Au3RbSi2 (P-3m1, No. 164) | ML-r2SCAN+rVV10 | zero-point energy 26.6 meV/atom
O4ScW (Pbcn, No. 60) | ML-r2SCAN+U | zero-point energy 69.5 meV/atom
AgCoSe2 (R3m, No. 160) | ML-r2SCAN | zero-point energy 29.4 meV/atom
Ga2N3Tb (Imm2, No. 44) | ML-r2SCAN | zero-point energy 67.4 meV/atom
BaHgS5Y2 (I4/mcm, No. 140) | ML-r2SCAN | zero-point energy 30.1 meV/atom
Cd3Ge4Ni3O18Sn2 (C2, No. 5) | ML-r2SCAN | zero-point energy 68.4 meV/atom
CrIn2MnTe4 (I-42m, No. 121) | ML-r2SCAN+rVV10 | zero-point energy 19.9 meV/atom
GaNiS7Y3 (P6_3, No. 173) | ML-r2SCAN | zero-point energy 38.0 meV/atom
C4CdCl6O4 (P-1, No. 2) | ML-r2SCAN+rVV10 | zero-point energy 87 meV/atom
ordered Cd0.25Hg0.75Te (I-42m, No. 121) | ML-r2SCAN+rVV10 | zero-point energy 16.1 meV/atom
Hf4Mg2O16Rb6S (Fd-3, No. 203) | ML-r2SCAN | zero-point energy 59.7 meV/atom
AgCr2Na7O8 (Cm, No. 8) | ML-r2SCAN+U | zero-point energy 55.4 meV/atom